None of the values below was calculated or measured; each is a machine-learned estimate of what the named method would yield. Some random noise has been added.

Note on Pd(111) bonded to Y2SiO5(001) with 7.3 oxygen atoms per square nanometre in between (remark: this method failed a lab check: a work of adhesion's change between two substrates): work of separation (relaxed separated slabs minus the joined interface, per unit area, with the impurity on its preferred side) with estimated r2SCAN+rVV10 is 1.2 J m-2.
The table lists the estimated r2SCAN relaxed separation work (lower of the values for leaving the impurity on the film or on the substrate) for B-terminated VB2(0001) coated with Ba(110), with 10.0 fluorine atoms per square nanometre at the boundary (remark: not checked against measurements) as 2.6 J m-2.
The table lists the estimated r2SCAN+rVV10 work of separation for the interface between Co(0001) and β-gallia-type Ga2O3(100) containing sulfur at a coverage of 0.20 ML (remark: this method failed a lab check: a work of adhesion's change between two substrates) as 0.3 J m-2.
The value we adopt for the estimated r2SCAN+rVV10 interfacial work of separation of Rh(001) deposited over 0.17 ML of fluorine on baddeleyite-type HfO2(-111) (remark: this method failed a lab check: a work of adhesion's change between two substrates) is about 1.80 J m-2.
The estimated r2SCAN value of the relaxed adhesion energy (work per area to split the interface, minimized over which surface keeps the impurity) for the Be(0001)/MoB2(10-14) interface after the addition of 8.6e14 atoms/cm² of oxygen (remark: not checked against measurements) is about 0.6 J m-2.
Result for a film of Au(111) on Nb2O5(111) with hydrogen impurities at 5.0e14 cm⁻² at the interface (remark: not checked against measurements), estimated r2SCAN level, interfacial work of separation (both surfaces relaxed, impurity retained by the one that binds it more strongly): 0.2 J m-2.
We consider an overlayer of Ni(001) on Ta-terminated ε-TaN-type TaN(0001) with phosphorus at an areal density of 4.3 nm^-2 at the buried interface (remark: this method has passed no lab check, and failed one on pairs that react), for which the estimated r2SCAN+rVV10 relaxed separation energy per unit area is 4.90 J m-2.
The table lists the estimated r2SCAN+rVV10 work of separation after relaxation for Rh(111) bonded to MgF2(101) with fluorine at an areal density of 13.8 nm^-2 in between (remark: this method failed a lab check: a work of adhesion's change between two substrates) as about 0.5 J m-2.
If estimated r2SCAN+rVV10 is used for W(110)/Ti2N(111) with titanium at 5.2 atoms per nm² between film and substrate (remark: this method has passed no lab check, and failed one on pairs that react), the resulting work of separation (relaxed, with the impurity staying on whichever surface gives the lower energy) is 2.54 J m-2.
